Learned estimates of DFT results (not calculations).

Calculations on Li4La3YSe8 (space group R-3m) with ML-r2SCAN+rVV10 yield a hole mass of 1.07 m0.
With ML-r2SCAN+rVV10, we obtain for O4SSi (space group Pnma, No. 62) a hole mass of 3.6 m0.
Calculations on Lu2S12Ta3Tc3 (space group P-1, No. 2) with ML-DFT (r2SCAN) yield a hole mass of 1.21 m0.
With ML-r2SCAN+rVV10, we obtain for K4Tc2OCl10 (space group P-1) a hole mass of 10.6 m0.
Calculations on CsSrVSe4 (space group P21/m) with ML-r2SCAN+rVV10 yield a hole mass of 1.12 m0.
With ML-DFT (r2SCAN), we obtain for Ba5O14Sc6 (space group Cmc21, No. 36) a hole mass of 10.9 m0.
Calculations on LuMoO12P3 (space group P21/c, No. 14) with ML-DFT (r2SCAN) yield a hole mass of 12.4 m0.
Calculations on AgSnCl3 (space group R3c) with ML-r2SCAN+rVV10 yield a hole mass of 2.51 m0.
With ML-r2SCAN+rVV10, we obtain for CaI6MnPb (space group R-3m, No. 166) a hole mass of 1.46 m0.
With ML-DFT (r2SCAN), we obtain for H16C9N10O10 (space group P21212, No. 18) a hole mass of 12.9 m0.
Calculations on O6Ra3W (space group C2/m, No. 12) with ML-DFT (r2SCAN) yield a hole mass of 2.82 m0.
With ML-r2SCAN+U, we obtain for ErFe6GeO11 (space group P4/nbm, No. 125) a hole mass of 10.7 m0.